# Properties predicted by machine learning for known or invented materials

Within ML-r2SCAN, Ni with Te in solid solution (700 K) is found to have a free energy change per solute atom on segregation from the bulk to grain boundaries of -0.92 eV. Au with Sb in solid solution (650 K) was studied in ML-r2SCAN, where its free energy change per solute atom on segregation from the bulk to grain boundaries equals -0.35 eV. Within ML-r2SCAN, Pd with Ir in solid solution (800 K) is found to have a free energy change per solute atom on segregation from the bulk to grain boundaries of -0.13 eV. Al with Zr in solid solution (400 K) was studied in ML-r2SCAN, where its free energy change per solute atom on segregation from the bulk to grain boundaries equals -0.47 eV. Cu with Ti in solid solution (700 K) was studied in ML-r2SCAN, where its free energy change per solute atom on segregation from the bulk to grain boundaries equals -0.43 eV. Within ML-r2SCAN, Ag with H in solid solution (450 K) is found to have a free energy change per solute atom on segregation from the bulk to grain boundaries of -0.01 eV. Within ML-r2SCAN, Ir with Se in solid solution (750 K) is found to have a free energy change per solute atom on segregation from the bulk to grain boundaries of -1.37 eV. Within ML-r2SCAN, Mo with Hg in solid solution (400 K) is found to have a free energy change per solute atom on segregation from the bulk to grain boundaries of -1.33 eV.